ML-r2SCAN+rVV10 gives H23C18BrN7O5 (P2_12_12_1) a hole density of states mass of 10.5 m_e.
ML-r2SCAN+U predicts that La2CoO5 (R-3) has a hole density of states mass of 6.2 m_e.
ML-r2SCAN+rVV10 predicts that C14H17N3 (P-1) has a hole density of states mass of 8.5 m_e.
ML-r2SCAN meta-GGA predicts that PtInFe2 (R-3m) has a hole density of states mass of 3.30 m_e.
ML-r2SCAN meta-GGA predicts that ZnTcF6 (R-3) has a hole density of states mass of 11.9 m_e.
ML-r2SCAN+rVV10 predicts that C17H19PO2 (P2_1) has a hole density of states mass of 9.4 m_e.
ML-r2SCAN+rVV10 predicts that C30H28Br2Se14Cr3 (P-1) has a hole density of states mass of 7.1 m_e.
ML-r2SCAN meta-GGA predicts that Y6ZnSn2S14 (P3) has a hole density of states mass of 3.15 m_e.
ML-r2SCAN+rVV10 predicts that NaLiTlBr3 (P2_1/m) has a hole density of states mass of 4.0 m_e.
ML-r2SCAN meta-GGA gives FrCsBi2Mo4O16 (P-3m1) a hole density of states mass of 6.5 m_e.
ML-r2SCAN+rVV10 predicts that CoH33C30S5N7 (P-1) has a hole density of states mass of 7.0 m_e.
ML-r2SCAN meta-GGA gives AgMg2RuF8 (P-1) a hole density of states mass of 14.0 m_e.
ML-r2SCAN+U predicts that TlMnF3 (I4/mcm) has a hole density of states mass of 18.4 m_e.
ML-r2SCAN meta-GGA predicts that Rb6Li4Zr3Ag2S12 (C2/m) has a hole density of states mass of 2.08 m_e.
ML-r2SCAN+U predicts that YMnF5 (C2/c) has a hole density of states mass of 15.0 m_e.
ML-r2SCAN+rVV10 predicts that C12H16Rb2N12O16Zn (C2/m) has a hole density of states mass of 13.8 m_e.